Estimates, from a fitted model

# ML-estimated Young's modulus [GPa]; ML-estimated formation energy [eV/atom]
K2Sn6Fe2N6O7 is 116, -0.98
V3SnC2 is 240, -0.46
Fe0.26Ta2.74 is 201, -0.02
LaY0.4Gd0.6O3 is 164, -3.80
Ti0.36Nb0.0086Ta0.4214V0.21C is 503, -0.80
Hf0.1Zr0.9 is 102, -0.08
Nb0.05Ta0.95Se2 is 68, -0.91
Si3Ni5 is 199, -0.49